BeSiAg₂SeO₃ (I4̄), at 300 K; ML-r²SCAN+rVV10; τ_median of heat-conducting phonons: 2.39 ps
SnCoPdO₄ (Pnma), at 300 K; ML-r²SCAN+U; τ_median of heat-conducting phonons: 14.7 ps
Ga₂PaSbO₈ (Cmmm), at 300 K; ML-r2SCAN; τ_median of heat-conducting phonons: 8.2 ps
Ba3Bi2Al2O3 (R32), at 300 K; ML-r2SCAN; τ_median of heat-conducting phonons: 15.4 ps
Bi₁₂MnO₂₀ (I222), at 300 K; ML-r²SCAN+U; τ_median of heat-conducting phonons: 4.9 ps
SrZnBaBr6 (P312), at 300 K; ML-r²SCAN+U; τ_median of heat-conducting phonons: 4.5 ps
Mg₂PbO₄ (P2₁/c), at 300 K; ML-r2SCAN; τ_median of heat-conducting phonons: 15.4 ps
CdCoPdO₄ (Imma), at 300 K; ML-r²SCAN+U; τ_median of heat-conducting phonons: 25.1 ps